ML estimates for possibly hypothetical materials (not calculations)

Calculations on a neutral missing Sc atom in ZrSc4N2 (space group Imm2, no. 44) (Sc-rich) with ML-r²SCAN yield an E_f of 2.63 eV.
With ML-r²SCAN, we obtain for a neutral missing Se atom in GaMnCu2Se4 (space group I-4, no. 82) (Se-rich) an E_f of 2.54 eV.